1. monoclinic SrVHTeO$_{6}$ (P2$_{1}$/c, No. 14): ML-r²SCANh high-frequency dielectric constant 3.5
2. ScGa$_{2}$/InAlAs$_{2}$(001) metal-semiconductor junction: ML-r2SCAN meta-GGA interface energy E$_{int}$ 0.2 J/m²